Formula; Theory; Remark; Result
PbHf0.5Zr0.5O3/PbZrO3 heterojunction, (001) orientation, at the in-plane lattice constant of SrTiO3; an ML model of a dielectric-dependent hybrid with spin–orbit coupling; this method failed a lab check; CBO (PbZrO3 − PbZr0.5Hf0.5O3) 0.17 eV
Pb0.5Sr0.5SnO3/LaYO3 heterojunction, (001) orientation, at the in-plane lattice constant of BaSn0.5Ti0.5O3; an ML model of a dielectric-dependent hybrid with spin–orbit coupling; this method failed a lab check; CBO (LaYO3 − Sr0.5Pb0.5SnO3) 3.21 eV
β-Al0.75Ga1.25O3/β-Al1.5Ga0.5O3 on β-Al2O3(010); an ML model of a dielectric-dependent hybrid with spin–orbit coupling; this method failed a lab check; CBO (β-Al1.5Ga0.5O3 − β-Al0.75Ga1.25O3) 0.77 eV
β-Al0.25In0.25Ga1.5O3/β-Al0.5Ga1.5O3 on β-Al0.25Ga1.75O3(−201); an ML model of a dielectric-dependent hybrid with spin–orbit coupling; this method failed a lab check; CBO (β-Al0.5Ga1.5O3 − β-Al0.25In0.25Ga1.5O3) 0.26 eV
PbSnO3/BaHf0.5Sn0.5O3 on Ba0.5Ca0.5HfO3(001); an ML model of a dielectric-dependent hybrid with spin–orbit coupling; this method failed a lab check; CBO (BaHf0.5Sn0.5O3 − PbSnO3) 2.84 eV
β-Ga1.75In0.25O3/β-AlGaO3 heterojunction, (010) orientation, at the in-plane lattice constant of β-AlGaO3; an ML model of a dielectric-dependent hybrid with spin–orbit coupling; this method failed a lab check; CBO (β-AlGaO3 − β-In0.25Ga1.75O3) 1.46 eV
LaIn0.5Sc0.5O3/PbSn0.75Hf0.25O3 heterojunction, (001) orientation, at the in-plane lattice constant of La0.5Y0.5Ga0.25Sc0.75O3; an ML model of a dielectric-dependent hybrid with spin–orbit coupling; this method failed a lab check; CBO (PbHf0.25Sn0.75O3 − LaSc0.5In0.5O3) -2.56 eV
Pb0.5Sr0.5SnO3/SrTi0.5Sn0.5O3 heterojunction, (001) orientation, at the in-plane lattice constant of Ba0.5Sr0.5ZrO3; an ML model of a dielectric-dependent hybrid with spin–orbit coupling; this method failed a lab check; CBO (SrSn0.5Ti0.5O3 − Sr0.5Pb0.5SnO3) 1.03 eV
PbSnO3/KTaO3 on CaZrO3(001); an ML model of a dielectric-dependent hybrid with spin–orbit coupling; this method failed a lab check; CBO (KTaO3 − PbSnO3) 0.05 eV
Sr0.5Ba0.5TiO3/KNbO3 heterojunction, (001) orientation, at the in-plane lattice constant of GaAlO3; an ML model of a dielectric-dependent hybrid with spin–orbit coupling; this method failed a lab check; CBO (KNbO3 − Ba0.5Sr0.5TiO3) -0.64 eV
CaGeO3/SrSnO3 heterojunction, (001) orientation, at the in-plane lattice constant of SrTiO3; an ML model of a dielectric-dependent hybrid with spin–orbit coupling; this method failed a lab check; CBO (SrSnO3 − CaGeO3) 0.41 eV
Sr0.5Pb0.5Hf0.5Ge0.5O3/K0.5Na0.5Ta0.75Nb0.25O3 heterojunction, (001) orientation, at the in-plane lattice constant of K0.5Ag0.5NbO3; an ML model of a dielectric-dependent hybrid with spin–orbit coupling; this method failed a lab check; CBO (K0.5Na0.5Ta0.75Nb0.25O3 − Sr0.5Pb0.5Hf0.5Ge0.5O3) -1.51 eV